Task: estimate the ML-DFT-r2SCAN result for the (100) face of Ta1 Ti3 [Fm3̄m].
Answer: NH₃ adsorption energy (r2SCAN) -1.21 eV

Q: What does ML-RPBE give for the (001) face of O3 Zr1 [P2₁/m]?
A: The RPBE adsorption energy of CO is -0.18 eV.

Q: What does ML-RPBE give for the (110) face of Hf4 In3 Mn10 Sn1 [Fm3̄m]?
A: The RPBE ΔE_ads(*H) is -0.82 eV.

Task: estimate the ML-DFT-r2SCAN result for the (100) surface of CaCu2Ga [P4/m].
Answer: r²SCAN ΔE_ads(H) -0.52 eV

Q: What does an ML model of the study of adsorption in HSE06+D4 (starting from r2SCAN+rVV10's structures) give for the (112) surface of CdZnSe2 [P-4m2]?
A: The energy of adsorption of CO from the D4-corrected HSE06 hybrid functional is -0.38 eV.

Task: estimate the ML-DFT-r2SCAN result for the (011̄5) face of Cd2 P2 Se2 Sr3 [R3̄m].
Answer: r²SCAN ΔE_ads(H) 0.56 eV

Task: estimate the ML-RPBE result for the (100) face of Fe2 Ge1 [Pnnm].
Answer: RPBE ΔE_ads(*C) 2.50 eV

Task: estimate the ML model of the study of adsorption in HSE06 (starting from r2SCAN+rVV10's structures) result for the (101̄7) face of Co3 Ge1 Pt4 [R3].
Answer: energy of sulfur adsorption with the Heyd–Scuseria–Ernzerhof (HSE06) functional -1.58 eV